crystalline W3AlN4 on amorphous HfO2 was studied in ML-r²SCAN (remark: a learned potential made the glass), where its unrelaxed work of separation equals 2.11 J m⁻².

a-ZrO₂ with a Ba₃V overlayer, interfacial oxygen 7 nm⁻² was studied in ML-r²SCAN (remark: a learned potential made the glass), where its unrelaxed work of separation equals 3.09 J m⁻².

a-ZrO₂ with a Co₃In overlayer was studied in ML-r²SCAN (remark: a learned potential made the glass), where its unrelaxed work of separation equals 0.57 J m⁻².

a-HfSiO₄ with an Ir overlayer was studied in ML-r²SCAN (remark: a learned potential made the glass), where its unrelaxed work of separation equals 0.90 J m⁻².

Within ML-r²SCAN, a-HfSiO₄ with a Hf₃In overlayer (remark: a learned potential made the glass) is found to have an unrelaxed work of separation of 1.80 J m⁻².

crystalline Cu3Cd on amorphous HfSiO4 was studied in ML-r²SCAN (remark: a learned potential made the glass), where its unrelaxed work of separation equals 0.42 J m⁻².

Within ML-r²SCAN, a-ZrO₂ with a Pd₃Mg overlayer (remark: a learned potential made the glass) is found to have an unrelaxed work of separation of 1.77 J m⁻².

a-ZrO₂ with a crystalline TcW overlayer was studied in ML-r²SCAN (remark: a learned potential made the glass), where its unrelaxed work of separation equals 2.93 J m⁻².